A machine-learned model estimated all of the following values to approximate the stated functional; they are not calculations or measurements. Some random noise has been added.

The value we adopt for the ML-predicted r2SCAN+rVV10 relaxed separation energy per unit area of a film of Al(111) on SrF2(110) (fluorite structure) with a sheet density of 4.3e14 silicon atoms per cm² at the interface (remark: this method failed a lab check: a work of adhesion's change between two substrates) is 0.5 J/m^2.
Property: relaxed work of separation; system: an overlayer of Co(0001) on Al-terminated LiAlO2(101) (γ-LiAlO2 structure) with hydrogen impurities at 4.8e14 cm⁻² at the buried interface (remark: this method failed a lab check: a work of adhesion's change between two substrates); ML-predicted r2SCAN+rVV10 value: about 1.4 J/m^2.
Within ML-predicted DFT (r2SCAN), the work of separation (relaxed, with the impurity staying on whichever surface gives the lower energy) for Ag(111) bonded to MoB(112) (α-MoB structure) with 5.2e14 atoms/cm² of nitrogen in between (remark: not checked against measurements) comes to 1.00 J/m^2.
The ML-predicted r2SCAN+rVV10 data give the relaxed adhesion energy (work per area to split the interface, minimized over which surface keeps the impurity) for a layer of In(101) on a substrate of TaN(10-10) (tungsten carbide structure) with a sheet density of 4.1e14 oxygen atoms per cm² sandwiched between them (remark: this method has passed no lab check, and failed one on pairs that react) as 1.2 J/m^2.
If you need the relaxed interfacial work of separation for the Mg(0001)/NbC(001) (rock salt structure) interface with manganese at 13.6 atoms per nm² (remark: this method has passed no lab check, and failed one on pairs that react), ML-predicted r2SCAN+rVV10 gives 3.2 J/m^2.
The value we adopt for the ML-predicted DFT (r2SCAN) relaxed interfacial work of separation of Sn(100) on ZrN(001) (rock salt structure) with 14.3 hydrogen atoms per square nanometre where the two meet (remark: not checked against measurements) is 0.5 J/m^2.
Entry for the Pd(001)/RuO2(110) (rutile structure) junction incorporating sulfur at a coverage of 0.85 ML (remark: this method has passed no lab check, and failed one on pairs that react): ML-predicted r2SCAN+rVV10 film-substrate work of separation (including relaxation, with the impurity remaining on the surface where it is more stable) = 0.96 J/m^2.
Question: For Fe(110)/NaCl(110) (rock salt structure) with 7.6 atoms of nitrogen per square nanometre between film and substrate (remark: not checked against measurements), what is the relaxed interfacial work of separation in ML-predicted DFT (r2SCAN)? Answer: 0.44 J/m^2.
Note that the ML-predicted r2SCAN+rVV10 work of adhesion (energy per area to part the interface into relaxed surfaces, leaving the impurity where the energy is lower) for Ru(0001) in contact with Nb2O5(111) (B-type pentoxide structure) across an interface containing oxygen impurities at 1.4e15 cm⁻² (remark: this method failed a lab check: a work of adhesion's change between two substrates) is 0.60 J/m^2.
Question: For Sb(0001) deposited over 7.9 atoms/nm² of sulfur on GaN(11-20) (wurtzite structure) (remark: this method failed its lab check), what is the interfacial work of separation (both surfaces relaxed, impurity retained by the one that binds it more strongly) in ML-predicted r2SCAN+rVV10? Answer: 0.6 J/m^2.
ML-predicted r2SCAN+rVV10 puts the relaxed separation work for the Sn(100)/TiSi(001) (FeB structure) interface with 9.9e14 atoms/cm² of manganese (remark: this method has passed no lab check, and failed one on pairs that react) at 3.3 J/m^2.
Here the relaxed interfacial work of separation for Os(0001) deposited over 13.1 nitrogen atoms per square nanometre on PdCoO2(01-12) (delafossite structure) (remark: not checked against measurements) is given by ML-predicted DFT (r2SCAN) as 0.04 J/m^2.
We consider a film of Ni(001) on ZrO2(101) (tetragonal zirconia structure) with 1/2 ML of hydrogen at the interface (remark: this method failed a lab check: a work of adhesion's change between two substrates), for which the ML-predicted r2SCAN+rVV10 relaxed work of separation is about 1.2 J/m^2.
